According to ML-HSE06 hybrid DFT, monoclinic Rb6I5Br [No. 12] has a predicted smallest direct gap including spin–orbit coupling (SOC) of 4.64 eV.